formula  symmetry  case  theory  remark  result
cadmium chloride (0001) (R-3m) deposited on strontium titanate (100) (Pm-3m), lattice match 2  -  -  ML-r²SCAN+rVV10 with HSE06 band edges  -  valence band offset of CdCl2 with respect to SrTiO3 -2.28 eV
Ca2HgSe3  Fdd2, no. 43  (010) face, from the bulk band edges  ML-DFT-r2SCAN  -  valence band maximum below the vacuum level 5.68 eV
Al0.625Ga0.375N/In0.25Al0.125Ga0.625N on a (10−10) GaN substrate  -  -  ML-HSE06 with spin–orbit coupling  this method failed a lab check  conduction band offset of In0.25Al0.125Ga0.625N with respect to Al0.625Ga0.375N -1.09 eV
IrAsP  P21/c, no. 14  (11-1) face, from the bulk band edges  ML-DFT-r2SCAN  -  valence band maximum below the vacuum level 5.33 eV
La2Pd2Pb  P4/mbm, no. 127  -  ML-DFT-r2SCAN  -  bare plasma frequency ωpl 3.67 eV
Zr3IrMg3  Cmc21, no. 36  -  ML-DFT-r2SCAN  -  predicted band gap 0.00 eV
Zr4Co2In5  P2/m, no. 10  -  ML-DFT-r2SCAN  -  E_form -0.39 eV/atom
PtGaS2  P2221, no. 17  (170) face  ML-DFT-r2SCAN  -  valence band maximum below the vacuum level 5.47 eV
zirconium(0001)/monolayer MoSSe (S side down)  -  -  ML-r²SCAN+rVV10  -  ideal work of separation (unrelaxed) 3.19 J/m^2
Si3Ge(112) (P-4m2) [diamond structure (110)] deposited on barium stannate (110) (Pm-3m)  -  -  ML-r²SCAN+rVV10 with HSE06 band edges  -  valence band offset of Si3Ge with respect to BaSnO3 3.05 eV
CoSb  P63/mmc, no. 194  pair of Co_Sb and Sb_Co antisite defects, charge: 0  ML-DFT-r2SCAN  -  formation energy of a close antisite pair 4.75 eV
SrMgB2O5  C2/c  interstitial Sr  ML-r²SCAN with HSE06 band edges  further charges may be stable  trap level Et − Ev (0/+1) 5.36 eV
Sr(H2PO4)2·H2O  P-1, no. 2  (010) face, from the bulk band edges  ML-DFT-HSE06  -  valence band maximum below the vacuum level 8.60 eV
monolayer tungsten disulfide covered by Al0.9Ti0.1O1.55  -  -  ML-r²SCAN with hybrid band edges  a learned potential made the glass; this method failed a lab check  electron injection barrier 1.48 eV
SrBiF5  Pbcm, no. 57  (102) face, from the bulk band edges  ML-DFT-HSE06  -  valence band maximum below the vacuum level 8.44 eV
Zr3TaS8  P63mc  -  ML-r²SCAN+rVV10  -  K0 39.9 GPa
iridium ditelluride/monolayer palladium diselenide  -  -  ML-r²SCAN+rVV10  -  ideal work of separation (unrelaxed) 0.33 J/m^2
Ga4Sb3As  P212121, no. 19  -  ML-DFT-r2SCAN  -  r2SCAN electronic dielectric constant 14.9
monolayer antimonene on Hf(0001)  -  -  ML-r²SCAN+rVV10 with HSE06 band edges  this method failed a lab check  electron injection barrier 0.81 eV
vanadium dihydride (110) (Fm-3m) contact to cesium sulfide (100) (Pnma)  -  -  ML-r²SCAN+rVV10 with HSE06 band edges  this method failed a lab check  electron injection barrier 1.69 eV
CaAuIn  F-43m, no. 216  (110) face  ML-DFT-r2SCAN  -  work function 3.37 eV
CdNi4As2O10  Pmmn  -  ML-DFT-r2SCAN  without LO-TO splitting  highest-frequency Γ mode without LO–TO splitting 836 1/cm
Pnnm CuSe2(101) on R-3 MgTiO3(0001)  -  -  ML-r²SCAN+rVV10  this method failed a lab check  W_sep 0.46 J/m^2
FeNi15Sb4  P21/m, no. 11  -  ML-DFT-r2SCAN  -  shear modulus μ 68 GPa